Estimates, from a fitted model

Columns: ML-estimated maximum zone-centre phonon frequency [cm^-1]; ML-estimated average volume per atom [Å^3]; ML-estimated formation energy [eV/atom]; ML-estimated volume modulus [GPa]
V0.9Mo0.1Se2 = 346 19.9 -0.75 45.9
B4Li3.25Co0.75 = 1046 10.2 -0.25 74
NaZnH8O7 = 3393 9.0 -1.17 29.2
Ca4AgOs = 215 29 -0.11 41.1
Rb2PbBr4 = 125 39 -1.54 12.5
In1.97Sb0.03Se3 = 240 28 -0.60 30.9
Nd3AsZr3 = 211 26 -0.51 66
MnHS2 = 1755 16.7 -0.61 34.6
NaFeH2CO5 (Imma) = 2767 10.3 -1.54 58
CsEu(WSe4)2 = 327 30 -0.84 21.4
Ag2MoS4 = 489 24 -0.35 19.6
LiCuC2 = 1973 14.8 0.21 39.7
Gd0.86Eu0.14H3O3 = 3391 9.1 -2.08 70
Li2NaIn0.98Nd0.02F6 = 594 11.9 -3.02 47.9
ZnBi2O4 = 628 15.5 -1.36 57
IrSO4 = 1117 12.4 -1.12 64
Al0.3FeSn2.7C8Se7N5 = 1839 24 0.23 13.4
Lu0.8Tb0.2H1.96N0.02 = 1274 10.9 -0.73 86
Ni3MoO6 = 794 10.4 -1.56 161
TiSnP = 364 18.2 -0.75 100
Er2O7Tc2 = 750 11.9 -2.78 186
ZnSe2Br = 257 27 -0.59 21.2
chromium selenide bromide = 294 23 -0.86 19.3
neodymium orthoantimonate = 736 13.5 -2.66 145